| Formula | Functional | Remark | Ideal work of separation [J m⁻²] |
|---|---|---|---|
| TiAl (101) deposited on Mo2N (100) | ML-r²SCAN+rVV10 | this method failed a lab check | 3.79 |
| Li (110) deposited on B-terminated ScB2 (0001) | ML-r²SCAN+rVV10 | this method failed a lab check | 3.93 |
| Re(0001) on YVO4(110) (zircon structure) | ML-r²SCAN+rVV10 | this method failed a lab check | 1.21 |
| NiAl (110) deposited on ZrSi2 (001) | ML-r²SCAN+rVV10 | this method failed a lab check | 2.68 |
| Ti (0001) deposited on CaTiO3 (001) | ML-r²SCAN+rVV10 | this method failed a lab check | 2.82 |
| Pd (111) deposited on B-terminated ZrB2 (0001) | ML-r²SCAN+rVV10 | this method failed a lab check | 4.74 |
| Re(0001) on IrSi(011) (MnP structure) | ML-r²SCAN+rVV10 | this method failed a lab check | 4.16 |
| Bi (0001) deposited on Ta2C (0001) | ML-r²SCAN+rVV10 | this method failed a lab check | 1.81 |
| Sb (0001) deposited on V2O5 (001) | ML-r²SCAN+rVV10 | this method failed a lab check | 0.41 |
| CuAu(101) on MgTiO3(0001) (ilmenite structure) | ML-r²SCAN+rVV10 | this method failed a lab check | 0.80 |
| Sc(0001) on TaN-ended Ta2N(11−21) (ε-Fe2N structure) | ML-r²SCAN+rVV10 | this method failed a lab check | 3.70 |
| Pt (001) deposited on ZrC (001) | ML-r²SCAN+rVV10 | this method failed a lab check | 3.69 |
| CuZn(110) on C(001) (diamond structure) | ML-r²SCAN+rVV10 | this method failed a lab check | 2.94 |
| Y (0001) deposited on Ta-terminated tungsten carbide-structured TaN (0001) | ML-r²SCAN+rVV10 | this method failed a lab check | 3.56 |
| Cd (0001) deposited on Pt2Si (101) | ML-r²SCAN+rVV10 | this method failed a lab check | 1.87 |
| Cu (111) deposited on ZrSi2 (001) | ML-r²SCAN+rVV10 | this method failed a lab check | 2.92 |
| Ag (001) deposited on MoB2 (10−14) | ML-r²SCAN+rVV10 | this method failed a lab check | 2.35 |
| Nb(110) on TaB(101) (CrB structure) | ML-r²SCAN+rVV10 | this method failed a lab check | 4.62 |
| Mo (110) deposited on YF3 (111) | ML-r²SCAN+rVV10 | this method failed a lab check | 0.88 |
| Tl (0001) deposited on KCl (110) | ML-r²SCAN+rVV10 | this method failed a lab check | 0.26 |
| Tl(0001) on Sr-ended SrZrO3(101) (orthorhombic perovskite structure) | ML-r²SCAN+rVV10 | this method failed a lab check | 0.59 |
| Cu (001) deposited on SrMoO4 (001) | ML-r²SCAN+rVV10 | this method failed a lab check | 0.70 |
| Ca (111) deposited on Pt2Si (101) | ML-r²SCAN+rVV10 | this method failed a lab check | 2.78 |
| Ag(111) on RuO2(100) (rutile structure) | ML-r²SCAN+rVV10 | this method failed a lab check | 1.25 |